Approximate values: calculated results with some random noise added.

Within the approximate r²SCAN approximation, the interface segregation energy with respect to a bulk-like site in In0.5Ga0.5As for Cu_i at the In0.5Ga0.5As/InP(001) heterointerface (at a coverage of 1.43 × 10¹⁴ atoms cm⁻²) takes the value about 0.00 eV.
The approximate r²SCAN number for the metastable charge-state transition level (0/−) referenced to the VBM of a missing O atom adjacent to interstitial H (V_O–H_i) in ordered Hf0.5Zr0.5O2 (Pc, No. 7, ordered alloy structure) (remark: the atom fills the vacancy) is about 4.05 eV.
The approximate r²SCAN prediction for the charge-state transition level (0/−) referenced to the VBM of F on C's site next to a vacancy of C in 4H-SiC (P63mc) is about 1.5 eV.
Modelling a Zn dopant on an In site (Zn_In) in cubic indium sesquioxide with approximate PBE0, one finds that the charge-state transition level (0/−) referenced to the VBM is 0.64 eV.
For the segregation energy from bulk Si for substitutional Be on Ge or Si sites at the Ge/Si(110) interface (at a coverage of 0.8 × 10¹⁴ atoms cm⁻²), the approximate r²SCAN value is about -1.28 eV.
At the approximate r²SCAN level, the energy change on moving the impurity from the interior of GaAs to the interior of In0.25Ga0.75As for B in place of Ga or In at the interface of In0.25Ga0.75As on GaAs(001) (1.56×10¹⁴ per cm²) is about -0.11 eV.
The value we adopt for the approximate r²SCAN segregation energy from bulk Si of substitutional Zn on Ge or Si sites at the Ge/Si(001) interface (at a coverage of 0.84 × 10¹⁴ atoms cm⁻²) is about -0.90 eV.
Based on approximate HSE, the complex binding energy (isolated defects minus complex) for neutral pair from neutral constituents for Fe on Ga's site next to O on N's site in wurtzite GaN (P63mc) is estimated at 1.68 eV.
The approximate r2SCAN (Ansatz, on VASP's structure, k points: 4) prediction for the segregation energy E_seg from the bulk of substitutional Al on Si site 2 (1 Ti, 2 Ge and 2 Si neighbors) in plane 1 of the amorphous Ti0.33(Si,Ge)0.67/Si0.5Ge0.5 interface (sample 2) is -0.30 eV.
Method: approximate r²SCAN; property: energy to move the impurity from the Si0.75Ge0.25 interior to the silicon interior; structure: Li_i at the Si/Si0.75Ge0.25(001) heterointerface (at a coverage of 1.66 × 10¹⁴ atoms cm⁻²) (remark: the alloy is an ordered stand-in); value: 0.0 eV.
Based on approximate HSE, the charge-state transition level (4+/+) under the CBM for Ga on Zn's site next to N on O's site in InGaZnO4 (P2/m, an ordered alloy) (remark: Ga_Zn–N_O(+4) may not be converged) is estimated at 2.6 eV.
The approximate r²SCAN value of the energy of segregation per defect for a Σ19(116) tungsten grain boundary containing an interstitial boron impurity at site 1 is about -4.02 eV.
For cubic LaMg2(100)/cubic NaF(100) (remark: this method failed a lab check: a barrier's change between two metals on one substrate), approximate r2SCAN+rVV10 with HSE06 band edges gives the E_F − E_v at the interface as about 6.68 eV.
Turning to migration of the Cr interstitial in gallia (Ga2O3) (C2/m, No. 12, β-phase, q = +3, unpaired electrons: 3) (remark: In r2SCAN a form with the displaced host atom further from the guest, or the host further rearranged, lies up to 0.3 eV below the lowest compact form; By the program's test, r2SCAN's top is a crossing of two electronic states, and not a smooth saddle), the approximate HSE migration barrier along [0 0 1] amounts to 1.88 eV.
Property: complex binding energy (isolated defects minus complex) for neutral pair from neutral constituents; system: In on Ge's site next to Sb on Ge's site in diamond-cubic Ge (Fd-3m); approximate HSE value: 1.65 eV.
Our approximate r2SCAN (Ansatz, relaxing) estimate of the energy of segregation per defect for a Σ3(111) twin boundary in iridium with hydrogen atoms occupying interstitial positions 2 and 3 in a 2-fold supercell is -0.2 eV.
Within approximate r2SCAN with HSE06 band edges, the E_F − E_v at the interface for ZrN on Ga2AsP(110) (remark: this method failed a lab check: a barrier's change between two contacts on one III–V crystal; this method failed a lab check: a barrier's change between two nitrides or other such compounds on Si or Ge) comes to 1.10 eV.
